A fitted model's guesses (not calculations):

Compound	Theory	Remark	Result
SrSn0.5Ti0.5O3/Sr0.5Pb0.5ZrO3 on Sr0.5Pb0.5Zr0.5Sn0.5O3(001)	an ML model of a dielectric-dependent hybrid + spin-orbit coupling	this method failed a lab check	electron barrier from SrSn0.5Ti0.5O3 into Sr0.5Pb0.5ZrO3 0.45 eV
β-In0.25Ga1.75O3/β-Al1.5In0.5O3 on β-Al1.5In0.5O3(001)	an ML model of a dielectric-dependent hybrid + spin-orbit coupling	this method failed a lab check	electron barrier from β-In0.25Ga1.75O3 into β-Al1.5In0.5O3 0.96 eV
Sr0.5Pb0.5ZrO3/BaZrO3 heterostructure grown on Sr0.5Pb0.5HfO3(001)	an ML model of a dielectric-dependent hybrid + spin-orbit coupling	this method failed a lab check	electron barrier from Sr0.5Pb0.5ZrO3 into BaZrO3 -0.19 eV
β-Al0.75Ga1.25O3/β-Al1.25Ga0.75O3 heterostructure grown on β-Al0.5Ga1.5O3(010)	an ML model of a dielectric-dependent hybrid + spin-orbit coupling	this method failed a lab check	electron barrier from β-Al0.75Ga1.25O3 into β-Al1.25Ga0.75O3 0.53 eV
β-Al1.5In0.5O3/β-AlIn0.5Ga0.5O3 heterostructure grown on β-Ga2O3(−201)	an ML model of a dielectric-dependent hybrid + spin-orbit coupling	this method failed a lab check	electron barrier from β-Al1.5In0.5O3 into β-AlIn0.5Ga0.5O3 -0.71 eV
PbHf0.75Ti0.25O3/Sr0.5Pb0.5SnO3 heterostructure grown on Y0.5Bi0.5ScO3(001)	an ML model of a dielectric-dependent hybrid + spin-orbit coupling	this method failed a lab check	electron barrier from PbHf0.75Ti0.25O3 into Sr0.5Pb0.5SnO3 -0.20 eV
K0.5Na0.5TaO3/LaGa0.5Sc0.5O3 heterostructure grown on AgTaO3(001)	an ML model of a dielectric-dependent hybrid + spin-orbit coupling	this method failed a lab check	electron barrier from K0.5Na0.5TaO3 into LaGa0.5Sc0.5O3 2.88 eV
KTaO3/La0.5Y0.5ScO3 on YGa0.25Lu0.75O3(001)	an ML model of a dielectric-dependent hybrid + spin-orbit coupling	this method failed a lab check	electron barrier from KTaO3 into La0.5Y0.5ScO3 2.65 eV
BiAl0.25Sc0.75O3/SrSnO3 heterostructure grown on LaGaO3(001)	an ML model of a dielectric-dependent hybrid + spin-orbit coupling	this method failed a lab check	electron barrier from BiAl0.25Sc0.75O3 into SrSnO3 -0.29 eV
SrHf0.75Sn0.25O3/LaScO3 heterostructure grown on LaScO3(001)	an ML model of a dielectric-dependent hybrid + spin-orbit coupling	this method failed a lab check	electron barrier from SrHf0.75Sn0.25O3 into LaScO3 0.10 eV
K0.5Ag0.5SbO3/La0.5Y0.5LuO3 heterostructure grown on SrSnO3(001)	an ML model of a dielectric-dependent hybrid + spin-orbit coupling	this method failed a lab check	electron barrier from K0.5Ag0.5SbO3 into La0.5Y0.5LuO3 3.95 eV
β-Al1.25Ga0.75O3/β-Al0.75Ga1.25O3 heterostructure grown on β-In0.25Ga1.75O3(010)	an ML model of a dielectric-dependent hybrid + spin-orbit coupling	this method failed a lab check	electron barrier from β-Al1.25Ga0.75O3 into β-Al0.75Ga1.25O3 -0.50 eV
PbZrO3/BaSn0.5Ti0.5O3 on K0.5Ag0.5Ta0.5Nb0.5O3(001)	an ML model of a dielectric-dependent hybrid + spin-orbit coupling	this method failed a lab check	electron barrier from PbZrO3 into BaSn0.5Ti0.5O3 0.68 eV
BiLuO3/SrHfO3 heterostructure grown on BaSnO3(001)	an ML model of a dielectric-dependent hybrid + spin-orbit coupling	this method failed a lab check	electron barrier from BiLuO3 into SrHfO3 1.49 eV
β-Al0.5Ga1.5O3/β-Al0.75In0.5Ga0.75O3 heterostructure grown on β-Al0.25Ga1.75O3(−201)	an ML model of a dielectric-dependent hybrid + spin-orbit coupling	this method failed a lab check	electron barrier from β-Al0.5Ga1.5O3 into β-Al0.75In0.5Ga0.75O3 -0.19 eV
BaTiO3/PbSn0.25Ti0.75O3 heterostructure grown on LaGaO3(001)	an ML model of a dielectric-dependent hybrid + spin-orbit coupling	this method failed a lab check	electron barrier from BaTiO3 into PbSn0.25Ti0.75O3 0.06 eV